Machine-learning estimates, not calculations

Formula	Theory	Remark	Work of separation [J/m²]
R-3c Ga2O3(10-11) on R-3m RbYS2(0001)	estimated r2SCAN+rVV10	-	0.47
Pm-3m LaPd3(100) on Im-3m Ta(110)	estimated r2SCAN+rVV10	-	4.66
SrBr2(100) covered by YCuO2(10-10)	estimated r2SCAN+rVV10	-	1.03
BaZnOS(110) covered by HoTl(110)	estimated r2SCAN+rVV10	this method failed a lab check: work of separation	2.16
La3TaO7(110) covered by NaYS2(0001)	estimated r2SCAN+rVV10	-	1.85
Si-ended RuSi(111) with a CuAu(101) overlayer	estimated r2SCAN+rVV10	this method has passed no lab check, and failed one on pairs that react	2.74
Pm-3m CuAu3(111) on P-6m2 NbN(10-11)	estimated r2SCAN+rVV10	-	3.33
PdGe(101) covered by TaO2(110)	estimated r2SCAN+rVV10	-	1.32
Ba2ZrO4(001) covered by Mo2N(001)	estimated r2SCAN+rVV10	this method failed a lab check: work of separation	1.09
Co2MnGa(110) covered by Gd2BiO2(103)	estimated r2SCAN+rVV10	-	1.77
BaMgF4(010) covered by TlBiS2(10-14)	estimated r2SCAN+rVV10	-	0.52
Immm Nb3B4(001) on P-31m Ta2N(10-10)	estimated r2SCAN+rVV10	-	4.14
TiCoSb(110) covered by CuInSe2(101)	estimated r2SCAN+rVV10	-	1.57
ZrB2(11-20) covered by Bi(0001)	estimated r2SCAN+rVV10	-	1.38
MgGeP2(110) covered by Cu3Al(021)	estimated r2SCAN+rVV10	this method failed a lab check: work of separation	1.81
Ta2Ni(110) covered by WP2(111)	estimated r2SCAN+rVV10	-	4.49
LiCl(001) with a Pt(111) overlayer	estimated r2SCAN+rVV10	this method failed a lab check: a work of adhesion's change between two substrates	0.57
YbSi2(11-20) covered by Er(0001)	estimated r2SCAN+rVV10	-	2.54
Hf2Te(001) covered by ZrC(100)	estimated r2SCAN+rVV10	-	1.31
AlInN2(010) [wurtzite (10-10)] covered by Pm(0001)	estimated r2SCAN+rVV10	this method failed a lab check: work of separation	2.89
Pa(110) covered by Mo3Ge(100)	estimated r2SCAN+rVV10	-	4.33
TcP3(100) covered by Ta(110)	estimated r2SCAN+rVV10	this method failed a lab check: work of separation	4.14
Pb(111) on LaScO3(010) (orthorhombic perovskite structure)	estimated r2SCAN+rVV10	this method failed a lab check: a work of adhesion's change between two substrates	1
CuBSe2(101) covered by Pd2Ge(10-10)	estimated r2SCAN+rVV10	this method failed a lab check: work of separation	1.64